Output of a DFT surrogate for real and hypothetical materials.

At the ML-r2SCAN+rVV10 level, orthorhombic NiPd6Au2Cl3 [Cmmm, #65] shows a luminous transmittance of a 10 nm thick film of 31.0 %.

At the ML-r2SCAN level, tetragonal Mg2InPt2N2 [I4/mmm, #139] shows a luminous transmittance of a 10 nm thick film of 49.1 %.

According to ML-r2SCAN+rVV10, rhombohedral AlAgSnGe2Se6 [R-3m, #166] has a luminous transmittance of a 10 nm thick film of 32.0 %.

At the ML-r2SCAN level, tetragonal Y2ZnC2 [I4/mmm, #139] shows a luminous transmittance of a 10 nm thick film of 42.0 %.

According to ML-r2SCAN, tetragonal NbCrNi2 [P4/mmm, #123] has a luminous transmittance of a 10 nm thick film of 13.1 %.

According to ML-r2SCAN, orthorhombic LaY2Mg3Co2Pt [Amm2, #38] has a luminous transmittance of a 10 nm thick film of 23.7 %.

At the ML-r2SCAN level, tetragonal Mg3Sc11 [I4/mmm, #139] shows a luminous transmittance of a 10 nm thick film of 33.3 %.

According to ML-r2SCAN, orthorhombic Rh2InP [Pmmn, #59] has a luminous transmittance of a 10 nm thick film of 27.1 %.

According to ML-r2SCAN, orthorhombic Mg5Ti6Si [Immm, #71] has a luminous transmittance of a 10 nm thick film of 21.8 %.

At the ML-r2SCAN level, rhombohedral La2Mg4Mn28Fe3Pd [R3m, #160] shows a luminous transmittance of a 10 nm thick film of 22.6 %.

According to ML-r2SCAN, Ca2Zn3Si5 [P2/c] has a luminous transmittance of a 10 nm thick film of 19.8 %.

At the ML-r2SCAN level, monoclinic Ru2Rh3Pt2 [C2/m, #12] shows a luminous transmittance of a 10 nm thick film of 9.4 %.